| compound | symmetry | case | method | remark | result |
|---|---|---|---|---|---|
| YBi2O4I | P4/mmm | O-on-I antisite defect (OI), optimal growth conditions for forming the defect | ML-r2SCAN with HSE06 band edges | further charges may be stable | midgap formation energy 1.28 eV |
| cesium tin telluride (Cs2SnTe4) | Pnma | - | ML-r2SCAN+rVV10, quasi-harmonic to first order | - | direction-averaged linear expansion coefficient αL(300 K) computed with the r2SCAN functional 27.0 ppm/K |